Machine-learning estimates, not calculations

compound	space group	case	method	result
4H-silicon carbide	-	P_Si-Na_i pair	estimated HSE06 hybrid DFT	pair binding energy (Fermi level at the conduction band minimum, energy released on pairing) 0.29 eV
alpha-quartz SiO2	P3221	Sb on Si's site next to interstitial H	ML-estimated HSE06 hybrid DFT	pair binding energy (Fermi level in the middle of the gap, energy released on pairing) 1.3 eV
bixbyite indium oxide	-	Mo_In-H_i pair	ML-estimated HSE06 hybrid DFT	pair binding energy (Fermi level at the host's own trapped hole's level, energy released on pairing) -0.93 eV
beta-gallium oxide	-	Cu_i-K_i pair	ML-estimated HSE06 hybrid DFT	pair binding energy (neutral pair from neutral constituents, energy released on pairing) 0.84 eV
cubic yttrium oxide	No. 206	La_Y-Na_i pair	estimated HSE06 hybrid DFT	pair binding energy (La_Y (q = 0) + Na_i (q = +1) -> (La_Y-Na_i) (q = +1), energy released on pairing) 0.03 eV
diamond cubic Si	Fd-3m	interstitial Cl next to interstitial Co	surrogate HSE06 hybrid DFT	pair binding energy (neutral pair from neutral constituents, energy released on pairing) 0.93 eV
theta-alumina	-	Ca_Al-N_O pair	surrogate HSE06 hybrid DFT	pair binding energy (Ca_Al (q = -1) + N_O (q = -1) -> (Ca_Al-N_O) (q = -2), energy released on pairing) -1.08 eV
hafnium oxide (HfO2)	No. 29	Hf_O-v_O pair	ML-predicted HSE06 hybrid DFT	pair binding energy (neutral pair from neutral constituents, energy released on pairing) 1.27 eV
beta-silicon nitride	-	Be_Si-v_Si pair	ML-predicted HSE06 hybrid DFT	pair binding energy (Fermi level at the conduction band minimum, energy released on pairing) -2.83 eV
2H-MoS2	P63/mmc	Cl on S's site next to Si on S's site	estimated HSE06 hybrid DFT	pair binding energy (neutral pair from neutral constituents, energy released on pairing) 0.74 eV
monoclinic zirconia	-	complex formed by a Nb-on-Zr substitution and a vanadium interstitial defect	ML-HSE06 hybrid DFT	pair binding energy (Nb_Zr (q = +1) + vanadium_i (q = +1) -> (Nb_Zr-vanadium_i) (q = +2), energy released on pairing) 0.08 eV
zinc blende Si0.5Ge0.5	No. 216	C_Si-N_i pair, compositionally ordered alloy	ML-estimated HSE06 hybrid DFT	pair binding energy (Fermi level at the valence band maximum, energy released on pairing) 0.84 eV
CuAu-I ordered InGaAs2	P-4m2	P on In's site next to a vacancy of As, an ordered alloy	ML-estimated HSE06 hybrid DFT	pair binding energy (P_In (q = 0) + v_As (q = +1) -> (P_In-v_As) (q = +1), energy released on pairing) 0.71 eV
2H-tungsten disulfide	No. 194	Cu_W-Nb_W pair	ML-estimated HSE06 hybrid DFT	pair binding energy (Fermi level in the middle of the gap, energy released on pairing) -0.32 eV
wurtzite AlN	P63mc	Zr on Al's site next to interstitial Be	surrogate HSE06 hybrid DFT	pair binding energy (neutral pair from neutral constituents, energy released on pairing) 1.05 eV
alpha-quartz GeO2	P3121	vacancy of Ge next to interstitial O	surrogate HSE06 hybrid DFT	pair binding energy (v_Ge (q = -1) + O_i (q = 0) -> (v_Ge-O_i) (q = -1), energy released on pairing) 2.79 eV
zinc blende ZnSe	-	Cl_Se-F_Se pair	ML-estimated HSE06 hybrid DFT	pair binding energy (Cl_Se (q = +1) + F_Se (q = +1) -> (Cl_Se-F_Se) (q = +2), energy released on pairing) -0.09 eV
zinc blende indium phosphide	No. 216	Cd_In-F_P pair	ML-predicted HSE06 hybrid DFT	pair binding energy (Fermi level in the middle of the gap, energy released on pairing) 1.12 eV
cuprite (cuprous oxide)	-	Cl_i-Li_i pair	surrogate HSE06 hybrid DFT	pair binding energy (neutral pair from neutral constituents, energy released on pairing) 1.79 eV
2H-WSe2	P63/mmc	Cl on Se's site next to interstitial Fe	ML-estimated HSE06 hybrid DFT	pair binding energy (Cl_Se (q = 0) + Fe_i (q = 0) -> (Cl_Se-Fe_i) (q = 0), energy released on pairing) 0.36 eV
hexagonal boron nitride	-	C_B-Se_N pair	ML-estimated HSE06 hybrid DFT	pair binding energy (C_B (q = -1) + Se_N (q = -1) -> (C_B-Se_N) (q = -2), energy released on pairing) 1.96 eV
rhombohedral perovskite lanthanum aluminate	-	O_La-Y_Al pair	ML-HSE06 hybrid DFT	pair binding energy (O_La (q = +3) + Y_Al (q = 0) -> (O_La-Y_Al) (q = +3), energy released on pairing) 0.91 eV
cubic diamond (carbon)	-	Mg_C-F_i pair	ML-predicted HSE06 hybrid DFT	pair binding energy (Mg_C (q = 0) + F_i (q = -1) -> (Mg_C-F_i) (q = -1), energy released on pairing) 2.72 eV
ZB gallium arsenide	-	Te_As-W_Ga pair	ML-HSE06 hybrid DFT	pair binding energy (Te_As (q = +1) + W_Ga (q = -1) -> (Te_As-W_Ga) (q = 0), energy released on pairing) 0.72 eV
bixbyite scandium oxide	-	H_i-Li_i pair	ML-predicted HSE06 hybrid DFT	pair binding energy (H_i (q = -1) + Li_i (q = +1) -> (H_i-Li_i) (q = 0), energy released on pairing) 0.57 eV
InGaZnO4	P2/m	Ca on Zn's site next to interstitial Mn, an ordered alloy	ML-estimated HSE06 hybrid DFT	pair binding energy (Ca_Zn (q = 0) + Mn_i (q = +3) -> (Ca_Zn-Mn_i) (q = +3), energy released on pairing) 0.12 eV
hexagonal lanthanum oxide	No. 164	W_La-v_O pair	estimated HSE06 hybrid DFT	pair binding energy (neutral pair from neutral constituents, energy released on pairing) 0.74 eV
α-calcium fluoride	-	Al_Ca-Cu_i pair	ML-HSE06 hybrid DFT	pair binding energy (Fermi level at the conduction band minimum, energy released on pairing) 0.79 eV
tetragonal SrTiO3	I4/mcm	Al on Ti's site next to Cd on Sr's site	ML-predicted HSE06 hybrid DFT	pair binding energy (Al_Ti (q = +1) + Cd_Sr (q = 0) -> (Al_Ti-Cd_Sr) (q = +1), energy released on pairing) 0.16 eV
zircon-type hafnium silicate	-	Lu_Si-Sb_Hf pair	ML-HSE06 hybrid DFT	pair binding energy (Lu_Si (q = 0) + Sb_Hf (q = +1) -> (Lu_Si-Sb_Hf) (q = +1), energy released on pairing) 0.49 eV
sphalerite-type cadmium telluride	-	In_Cd-W_Cd pair	ML-predicted HSE06 hybrid DFT	pair binding energy (neutral pair from neutral constituents, energy released on pairing) 0.12 eV
wurtzite gallium nitride	No. 186	Fe_Ga-Ga_i pair	surrogate HSE06 hybrid DFT	pair binding energy (Fe_Ga (q = 0) + Ga_i (q = +3) -> (Fe_Ga-Ga_i) (q = +3), energy released on pairing) 1.03 eV